Surrogate-model predictions

HoAs (100)/rhombohedral MoS2 (0001) interface
functional: estimated r2SCAN+rVV10
remark: this method failed a lab check: work of separation
W_sep: 0.6 J/m2

P63/mmc Ti(0001) on P63/mmc WB2(10-12)
functional: estimated r2SCAN+rVV10
W_sep: 5.98 J/m2

Ti5Si3 (10-11)/PtGe (101) interface
functional: estimated r2SCAN+rVV10
W_sep: 3.73 J/m2

TaRu (101)/BP (100) interface
functional: estimated r2SCAN+rVV10
remark: this method failed a lab check: work of separation
W_sep: 4.18 J/m2

YPt2 (111)/Zr (10-10) interface
functional: estimated r2SCAN+rVV10
W_sep: 4.38 J/m2

ZrSi2 (010)/InPO4 (011) interface
functional: estimated r2SCAN+rVV10
remark: this method failed a lab check: work of separation
W_sep: 2.4 J/m2

NiB (010)/TaS2 (0001) interface
functional: estimated r2SCAN+rVV10
W_sep: 1.34 J/m2

Pbcn Mo2C(101) on Pm-3m TmAu(100)
functional: estimated r2SCAN+rVV10
W_sep: 3.68 J/m2

Al(111) on InTaO4(−111) (wolframite structure)
functional: estimated r2SCAN+rVV10
remark: this method failed a lab check: a work of adhesion's change between two substrates
W_sep: 1.44 J/m2

Cr3C2 (001)/CoAsS (100) interface
functional: estimated r2SCAN+rVV10
remark: this method failed a lab check: work of separation
W_sep: 3.14 J/m2

Tm (0001)/MnPt (110) interface
functional: estimated r2SCAN+rVV10
W_sep: 3.64 J/m2

hexagonal GaN (10-10)/OsAl2 (001) interface
functional: estimated r2SCAN+rVV10
W_sep: 2.66 J/m2

Tl (0001) coating on AlF3 (01−12) (rhombohedral trifluoride type)
functional: estimated r2SCAN+rVV10
remark: this method failed a lab check: a work of adhesion's change between two substrates
W_sep: 0.31 J/m2

YSi (001)/PrMg2 (111) interface
functional: estimated r2SCAN+rVV10
W_sep: 1.83 J/m2

NbAu2 (11-20)/ZrGeTe4 (010) interface
functional: estimated r2SCAN+rVV10
remark: this method failed a lab check: work of separation
W_sep: 1.16 J/m2

LaPd3 (110)/Th3P4 (110) interface
functional: estimated r2SCAN+rVV10
remark: this method failed a lab check: work of separation
W_sep: 2.71 J/m2

Ti (10-11)/Ti3AlN (111) interface
functional: estimated r2SCAN+rVV10
W_sep: 4.93 J/m2

TiSe (10-10)/monoclinic HfO2 (10-1) interface
functional: estimated r2SCAN+rVV10
remark: this method failed a lab check: work of separation
W_sep: 1.25 J/m2

P6/mmm YB2(11-20) on Fm-3m Au(111)
functional: estimated r2SCAN+rVV10
W_sep: 2.94 J/m2

Mo2C (010)/WC (11-20) interface
functional: estimated r2SCAN+rVV10
W_sep: 5.66 J/m2

SrF2 (111)/YSF (0001) interface
functional: estimated r2SCAN+rVV10
W_sep: 0.98 J/m2

Pt3Sn(111) on YSi(010) (CrB structure)
functional: estimated r2SCAN+rVV10
remark: this method has passed no lab check, and failed one on pairs that react
W_sep: 2.93 J/m2

I4/mmm TiAl3(101) on P63/m Nb3Se4(10-10)
functional: estimated r2SCAN+rVV10
W_sep: 1.86 J/m2

P63/mmc MgMoN2(10-12) on C2/m Al2O3(100)
functional: estimated r2SCAN+rVV10
W_sep: 0.95 J/m2